{"formula": "Ni8Co4Mn", "sg": "C2/m, No. 12", "xc": "ML-r2SCAN", "predicted band gap [eV]": 0.00}
{"formula": "LiNbHAs2O8", "sg": "Pc, No. 7", "xc": "ML-r2SCAN+U", "predicted band gap [eV]": 2.38}
{"formula": "BiTi2O5Cl", "sg": "P-1, No. 2", "xc": "ML-r2SCAN", "predicted band gap [eV]": 2.85}
{"formula": "GaZn3La4Ge8", "sg": "Cmcm, No. 63", "xc": "ML-r2SCAN", "predicted band gap [eV]": 0.00}
{"formula": "RbSi4Ge2P7", "sg": "Pmc21", "xc": "ML-r2SCAN", "predicted band gap [eV]": 1.42}
{"formula": "Sc8Nb4SiSbC8", "sg": "Imm2", "xc": "ML-r2SCAN", "predicted band gap [eV]": 0.00}
{"formula": "Al3Cu9Ca2", "sg": "C222, No. 21", "xc": "ML-r2SCAN", "predicted band gap [eV]": 0.00}
{"formula": "Ir7PdN16", "sg": "P1, No. 1", "xc": "ML-r2SCAN", "predicted band gap [eV]": 0.00}
{"formula": "NbY2O5", "sg": "P21/c, No. 14", "xc": "ML-r2SCAN", "predicted band gap [eV]": 0.67}
{"formula": "TcMg3N4", "sg": "P2/c, No. 13", "xc": "ML-r2SCAN", "predicted band gap [eV]": 0.00}
{"formula": "Ga6Al6La", "sg": "Immm, No. 71", "xc": "ML-r2SCAN", "predicted band gap [eV]": 0.00}
{"formula": "Zr3HfSr3BaB8O24", "sg": "P4/n, No. 85", "xc": "ML-r2SCAN+rVV10", "predicted band gap [eV]": 4.74}